# Approximate values from a learned model

We ran ML-r2SCAN meta-GGA on ordered RhIn0.2Al0.8 in No. 123 and found that its imaginary dielectric function ε_2 (interband only) at 1 eV is 25. We ran ML-r2SCAN+rVV10 on Ba2OTe in No. 129 and found that its phonon contribution to the Helmholtz free energy (T = 600 K) is -207 meV per atom. When MnCrZr(PO4)3 in No. 25 is calculated with ML-r2SCAN+U and HSE06, the maximum piezoelectric coupling k² for the thickness mode is 0.3 %. We ran ML-r2SCAN+rVV10 on AlGeTe3 in No. 11 and found that its 550 nm reflectance is 37 %. When BaCaGaSnN in P21/m is calculated with ML-GW (G0W0 from HSE06), the estimated lowest direct energy gap with spin–orbit effects is 0.9 eV. When CaY3Os3Ge4 in No. 166 is calculated with ML-r2SCAN meta-GGA, the mean acoustic wave velocity is 2.7 km s⁻¹. We ran ML-r2SCAN+rVV10 shifted to the HSE06 gap on Li6H2O2F4 in No. 15 and found that its Abbe no. is 89. We ran ML-HSE06 hybrid DFT on dirubidium acetylide in No. 62 and found that its estimated smallest direct gap is 5.0 eV.